Estimates, from a fitted model

Columns: ML-estimated elastic constant C12 [GPa]; ML-estimated bulk modulus [GPa]; ML-estimated thermal conductivity [W/(cm K)]; ML-estimated Young's modulus [GPa]
SrMgC2O6 (space group R-3): 66 80 0.0332 104
CsMgF3 (space group Pm-3m): 34.0 56 0.0301 84
K0.96Hg0.04: 3.26 3.5 0.70 2.64
Co0.97Rh0.03: 163 190 1.18 209